Rough figures, taken from calculations and perturbed at random.

Here the ΔEc (GaS relative to WSeTe) for 1L-GaS/1L-WSeTe is given by approximate r2SCAN+rVV10 with HSE06 band edges as about -0.36 eV.
The value we adopt for the approximate r2SCAN+rVV10 with HSE06 band edges φBp of TiC(100) deposited on Sr4P2O(001) (remark: this method failed a lab check: a barrier's change between two metals on one substrate) is 0.82 eV.
The dopant energy at the interface relative to that in bulk GaAs that approximate r²SCAN assigns to Te in place of As at the interface of In0.25Ga0.75As on GaAs(001) (1.56×10¹⁴ per cm²) is about -0.1 eV.
In approximate HSE06 + spin-orbit coupling, the segregation energy relative to the bulk associated with sample 1 of silicon contacted by amorphous Co0.50Si0.50 with the Si atom at site 2 of plane 2 (adjacent to 1 Co and 4 Si) replaced by P is about -1.01 eV.
When amorphous Al2O3 with a crystalline Zr3WN4 metal gate, interfacial oxygen 7 nm⁻² (remark: a learned potential made the glass) is treated with approximate r²SCAN, the work of separation with slabs frozen at the interface geometry is about 4.44 J/m^2.
Within the approximate r2SCAN+rVV10 with HSE06 band edges approximation, the ΔEc (YOI relative to MoSe2) for 1L-YOI/1L-MoSe2 takes the value about 1.57 eV.
The approximate HSE06 + spin-orbit coupling number for the ΔEc (Si0.96875Sn0.03125 relative to Ge) of Ge/Si0.96875Sn0.03125 on Si0.5Ge0.5(001) is about -0.6 eV.
Next is R-3c Ga2O3(0001) on Fm-3m GeTe(111), where approximate r2SCAN+rVV10 with HSE06 band edges puts the ΔEv (Ga2O3 relative to GeTe) at about -3.49 eV.
For Ge on Al's site next to Zr on Al's site in wurtzite AlN (P63mc), the approximate HSE metastable E_CBM - E(2+/+) is about 1.30 eV.
For a system consisting of GaAs0.125P0.875/Al0.8125Ga0.1875As0.3125P0.6875 on AlP(001), the approximate HSE06 + spin-orbit coupling ΔEv (GaAs0.125P0.875 relative to Al0.8125Ga0.1875As0.3125P0.6875) is about 0.23 eV.
Entry for the Si0.5Ge0.5/Ge(001) interface (remark: the alloy is an ordered stand-in): approximate HSE ΔEv (Si0.5Ge0.5 relative to Ge) = -0.1 eV.
If approximate HSE is used for Ge on (001)-oriented Si0.25Ge0.75 with C occupying Ge or Si lattice sites at the interface (1.59 × 10¹⁴ atoms per square centimeter) (remark: the alloy is an ordered stand-in), the resulting dopant energy at the interface relative to that in bulk Si0.25Ge0.75 is about -0.02 eV.
At the approximate r²SCAN level, the dopant energy at the interface relative to that in bulk GaN for the fluorine interstitial at the interface between In0.25Ga0.75N and the GaN(0001) substrate (2.85 × 10¹⁴ atoms per square centimeter) is -0.59 eV.
